Predictions of a model fitted to DFT for materials that may not exist (not first-principles results):

orthorhombic Zr3Sn7O20 in Cmmm, Zr vacancy (VZr); ML-HSE (remark: further charges may be stable); (+1/0) thermodynamic transition level above the valence band edge 1.2 eV
SrCrO2 in P4/mmm; ML-r²SCAN+U; hole effective mass 1.7 mₑ
manganese phosphorus trisulfide (001)/rhombohedral lanthanum aluminate (10-14) junction; ML-r²SCAN+rVV10 (remark: this method failed a lab check); interfacial work of separation 0.4 J/m2
Ba5In2P6 in Pbam; ML-r²SCAN+rVV10; shear modulus 28 GPa
triclinic K2B12F12·4H2O in P-1, (-111) face; ML-r²SCAN; valence band maximum below the vacuum level 6.5 eV
orthorhombic tricopper germanide in Cmcm, neutral Cu vacancy (VCu), Cu-rich growth conditions; ML-r²SCAN; E_form 0.4 eV
cubic ordered GaAs0.75P0.25 in P-43m, Zn substituting for Ga (ZnGa), in the growth limit that most favours this defect; ML-r²SCAN with HSE06 band edges (remark: further charges may be stable); formation energy (EF = Eg/2) -0.2 eV
Al3Mg on top of a-HfO2; ML-r²SCAN (remark: a learned potential made the glass); W_sep (unrelaxed) 2.0 J/m2
Ag3Bi3AlSe8 in R-3m; ML-r²SCAN+rVV10; estimated bandgap 0.0 eV
monoclinic ordered Ba0.5Ca1.5BeCdO4 in C2/m; ML-r²SCAN; shear modulus 58 GPa
nickel monoaluminide (110) coating on B-terminated aluminium diboride-structured vanadium diboride (0001); ML-r²SCAN+rVV10 (remark: this method failed a lab check); interfacial work of separation 3.5 J/m2
CoSn(10-10)/Ag2BaSnSe4(010); ML-r²SCAN+rVV10 with HSE06 band edges (remark: this method failed a lab check); n-type barrier height 0.7 eV
triclinic Sr8MgPdRh in P1; ML-r²SCAN; bulk modulus B 17 GPa
monoclinic Sc2Be2Zn2Si3 in C2/m; ML-r²SCAN; bulk modulus B 101 GPa
cubic NdCu4Hg in F-43m; ML-r²SCAN; intraband plasma frequency 3.8 eV
monoclinic Lu6Ge4O17 in P2/c, Sr substituting for Ge (SrGe), in the growth limit that most favours this defect; ML-r²SCAN with HSE06 band edges (remark: further charges may be stable); formation energy (EF = Eg/2) 3.6 eV